These calculated values have been blurred a little, so none is exact

4H-carborundum (No. 186), Mg-for-Si substitution adjacent to a F interstitial by approximate HSE06 -> binding energy Eb for Fermi energy at the valence band edge (isolated defects minus complex) 1.95 eV